Estimates from a network trained on simulations for known or invented materials (not first-principles results):

Mg3Pd2Cu3 (space group P-62m), (21-31) surface by ML-r²SCAN => γ_surf 1.23 J/m^2
Rb₂GeS₄ (space group P2₁/c) by ML-HSEsol => formation energy per atom -0.90 eV/atom
amorphous Sb14Sn10Se76 by an ML model of a learned potential => mass density ρm 4.73 g/cm^3
calcium fluoride (110)/cesium hexachloroplatinate (100) interface by ML-r2SCAN+rVV10 (remark: this method failed a lab check) => separation work 0.21 J/m^2